A fitted model's guesses for possibly hypothetical materials (not simulated directly)

compound, space group, system, theory, vacuum work function [eV]
TlY4InTe8, R-3m, (10-14) surface, ML-r²SCAN, 4.88